crystal	space group	system	method	remark	result
Cr2Si2SO4	P21/c	(001) surface, from the bulk band edges	ML-r2SCAN+rVV10	-	ionization potential (IP) 5.23 eV
monoclinic cesium aluminum iridium oxide CsAlIrO$_4$	Cm	T/K = 300	ML-DFT-r2SCAN	-	lattice thermal conductivity κ$_l$ in the absence of isotopic disorder 3.5 W/(m K)
orthorhombic hafnium tin selenide HfSnSe$_3$	Pnma	interstitial H	an ML model of the study of a defect (r2SCAN+rVV10, against HSE06's band edges)	further charges may be stable	defect formation energy for a midgap Fermi level, minimized over the allowed atomic chemical potentials 1.48 eV
trigonal barium strontium tin oxide Ba$_3$Sr$_3$Sn$_2$O$_9$	P-3	-	ML-DFT-r2SCAN	-	effective mass of a hole (m*$_h$) 2.27 m₀
monoclinic silver tin rhodium oxide AgSnRhO$_4$	P2/m	-	ML-DFT-r2SCAN	-	bulk modulus B$_0$ 93 GPa
monoclinic GePb$_2$Ta$_2$MoO$_{14}$	P2$_1$/m	-	ML-r2SCAN+rVV10	-	estimated energy gap 1.38 eV
YHfF6	R-3	(01-12) surface	ML-r2SCAN+U	-	ionization potential (IP) 4.01 eV
Si$_{13}$As$_{33}$S$_{54}$ glass (at.%)	-	-	ML-DFT-HSE06	a learned potential made the glass	estimated energy gap excluding band tails 2.79 eV
tetragonal potassium lanthanum yttrium telluride K$_2$LaYTe$_4$	I-4	-	ML-r2SCAN+rVV10	-	effective mass of a hole (m*$_h$) 0.76 m₀
orthorhombic yttrium zinc telluride Y$_2$ZnTe$_4$	Pnma	-	ML-DFT-r2SCAN	-	E$_f$ -1.35 eV/atom
tetragonal tin bismuth selenide Sn$_2$BiSe	I4$_1$/amd	-	ML-r2SCAN+rVV10	-	E$_f$ -0.16 eV/atom
β-Ga$_2$O$_3$(001) contacted by Pt$_2$Sn$_3$	-	-	ML-DFT-r2SCAN	-	interface energy per unit area 1.31 J/m2
junction between Ca$_x$Pb$_{1-x}$SnO$_3$ (x = 0.5) and BaZr$_x$Sn$_{1-x}$O$_3$ (x = 0.5) on BiGaO$_3$(001)	-	-	an ML model of a dielectric-dependent hybrid + spin-orbit coupling	this method failed a lab check	barrier height for holes going from Ca$_{0.5}$Pb$_{0.5}$SnO$_3$ to BaZr$_{0.5}$Sn$_{0.5}$O$_3$ 1.28 eV
a-SiO$_2$/a-HfO$_2$ heterostructure with a ternary oxide interlayer of 50 cation% Sc and 50 cation% Zr	-	-	ML-DFT-r2SCAN	a learned potential made the glass; this method failed a lab check; the HfO2 is largely crystalline	threshold voltage shift -0.088 V
monoclinic barium copper platinum oxide Ba$_3$CuPtO$_6$(110) surface	C2/c	-	ML-DFT-r2SCAN	-	surface energy γ 0.85 J/m2
triclinic lanthanum scandium silver selenide La$_3$Sc$_2$Ag$_5$Se$_{10}$	P-1	-	ML-r2SCAN+rVV10	without LO-TO splitting	highest Γ-point phonon frequency 237 cm-1